Estimates from a network trained on simulations for known or invented materials (not first-principles results):

Compound	Symmetry	System	Functional	Result
CaYSb(001) surface	I4/mmm, no. 139	-	an ML model of the study of adsorption in HSE06+D4 (starting from r2SCAN+rVV10's structures)	adsorption energy ΔE_O calculated with HSE06+D4 -1.03 eV
CuPdO₂(116) surface	Pmmm, no. 47	-	ML-RPBE	N adsorption energy (RPBE) 1.56 eV
Tm₆UGe₁₇Rh₉Au₄(113) surface	Amm2, no. 38	-	an ML model of the study of adsorption in HSE06 (starting from r2SCAN+rVV10's structures)	O adsorption energy (HSE06) -1.12 eV
Ti₃P(11-20) surface	R-3c, no. 167	-	ML-r²SCAN	hydrogen adsorption energy calculated with the r²SCAN functional -1.31 eV
PrNi₄B(0001) surface	P6/mmm, no. 191	-	ML-RPBE	H adsorption energy (RPBE) -0.73 eV
LaY₂ThTc₅(010) surface	Pm, no. 6	-	ML-r²SCAN	fluorine adsorption energy calculated with the r²SCAN functional -2.85 eV
Sc₂FeSn₂(11-2) surface	C2/m, no. 12	-	ML-r²SCAN	carbon adsorption energy calculated with the r²SCAN functional 1.79 eV
ScAgAuZn(111) surface	F-43m, no. 216	-	ML-RPBE	E_ads of COOH (RPBE) -1.11 eV
PdTiTe₄(20-1) surface	P2/m, no. 10	-	ML-RPBE	H adsorption energy (RPBE) 0.52 eV
Fe4CoAl2	R-3m	(11-20) surface	ML-r²SCAN	r²SCAN adsorption energy of NH₂ -0.76 eV
PtZrO(20-1) surface	P1, no. 1	-	ML-r²SCAN	oxygen adsorption energy calculated with the r²SCAN functional -0.94 eV
ordered Hf₀.₈Zr₀.₂Rh(310) surface	I4/m, no. 87	-	ML-RPBE	H adsorption energy (RPBE) -0.57 eV
Mg₃Si₂GeAs₆(110) surface	I-42d, no. 122	-	ML-RPBE	H adsorption energy (RPBE) 0.02 eV
CoRuRh₆(112) surface	P4/mmm, no. 123	-	ML-RPBE	E_ads of CO (RPBE) -1.77 eV
Sc₂Ni₈P(010) surface	Pmm2, no. 25	-	an ML model of the study of adsorption in HSE06 (starting from r2SCAN's structures)	O adsorption energy (HSE06) -1.46 eV
Co₁₀GaB₃(111) surface	Fm-3m, no. 225	-	ML-RPBE	H adsorption energy (RPBE) -0.48 eV